{"compound": "tetragonal CaCoZn11", "space_group": "I-4, #82", "method": "ML-DFT-r2SCAN", "intraband plasma frequency [eV]": 3.34}
{"compound": "80SiO2-20SrO glass (mol%)", "method": "ML-DFT-r2SCAN", "remark": "a learned potential made the glass", "estimated energy gap including band tails [eV]": 4.35}
{"compound": "Rb6NaAg2Sb5", "space_group": "Pm", "system": "(001) surface, from the bulk band edges", "method": "ML-r2SCAN+rVV10", "ionization potential (IP) [eV]": 2.16}
{"compound": "Cu(001)/baddeleyite-structured ZrO2(111) interface", "method": "ML-r2SCAN+rVV10", "remark": "this method failed a lab check", "work of separation (WoS) [J/m2]": 1.07}
{"compound": "inverse perovskite Ba3SiO", "system": "Ba_i migration, ion charge: 2, path: the easiest", "method": "ML-HSE06 on a learned potential's paths", "migration barrier [eV]": 0.06}
{"compound": "NiAl(110)/anatase-structured TiO2(001) interface", "method": "ML-r2SCAN+rVV10 with HSE06 band edges", "electron barrier height [eV]": 0.11}
{"compound": "tetragonal SrZn3SiBi2As4", "space_group": "I-42m, #121", "method": "ML-DFT-r2SCAN", "incompressibility [GPa]": 51.5}
{"compound": "interface between ScP and 3C-SiC(100)", "method": "ML-DFT-r2SCAN", "interface energy per unit area [J/m2]": 2.31}
{"compound": "alpha-cristobalite GaPO4", "method": "ML-DFT-PBEsol", "estimated VBM–CBM gap [eV]": 4.50}
{"compound": "Cd3Ni/amorphous ZrO2", "method": "ML-DFT-r2SCAN", "remark": "a learned potential made the glass; this method failed a lab check", "effective work function (EWF) [eV]": 3.88}
{"compound": "orthorhombic Pb2OClF(001)/tetragonal FeF2(101) stack", "method": "ML-r2SCAN+rVV10 with HSE06 band edges", "band offset VBM(film) − VBM(substrate) [eV]": -1.65}
{"compound": "monoclinic Ni3Co5Te16(110) surface", "space_group": "P2/m, #10", "method": "ML-DFT-r2SCAN", "E_vac − EF [eV]": 4.90}
{"compound": "Al(111) on NaTaO3(001) (orthorhombic perovskite structure)", "method": "ML-r2SCAN+rVV10", "remark": "this method failed a lab check", "work of separation (WoS) [J/m2]": 1.08}
{"compound": "cubic Ti4Cu5Si6Ni5O30", "space_group": "Fm-3, #202", "method": "ML-r2SCAN+U and HSE06", "high-frequency dielectric constant": 4.29}
{"compound": "I41/amd TiO2(112) on P63mc ZnO(10-10)", "method": "ML-r2SCAN+rVV10", "remark": "this method failed a lab check", "work of interfacial separation [J/m2]": 1.21}
{"compound": "hexagonal Cs2SnO2", "space_group": "P6_3, #173", "system": "temperature: 300", "method": "ML-DFT-r2SCAN", "isotopically pure average lattice thermal conductivity at 300 K (r2SCAN, BTE) [W/m-K]": 0.78}
{"compound": "I4/mmm In(101) on P-4m2 CdZnTe2(100) [zincblende (110)]", "method": "ML-r2SCAN+rVV10", "remark": "this method failed a lab check", "work of interfacial separation [J/m2]": 0.46}
{"compound": "ScSbO4", "space_group": "P-421m", "method": "ML-r2SCAN+rVV10", "hole effective mass mh* [m0]": 2.00}
{"compound": "CoSi on AlGaN2(0001)", "method": "ML-DFT-r2SCAN", "interface energy per unit area [J/m2]": 2.00}
{"compound": "orthorhombic La3Pd2Ge2(001) surface", "space_group": "Immm, #71", "method": "ML-DFT-r2SCAN", "E_vac − EF [eV]": 2.29}
{"compound": "Ti2NbSi14Pb3", "space_group": "Fm-3m", "method": "ML-DFT-r2SCAN", "enthalpy of formation [eV/atom]": -0.02}
{"compound": "Rh(111)/Ti2N(101) interface", "method": "ML-r2SCAN+rVV10", "remark": "this method failed a lab check", "work of separation (WoS) [J/m2]": 4.29}
{"compound": "kotoite (Mg3(BO3)2)", "method": "ML-r2SCAN+rVV10", "hole effective mass mh* [m0]": 3.6}
{"compound": "cubic ZrB12(110) contact on tetragonal Pr2O2Te(103)", "method": "ML-r2SCAN+rVV10 with HSE06 band edges", "remark": "this method failed a lab check; 4f levels left out", "electron barrier height [eV]": 0.97}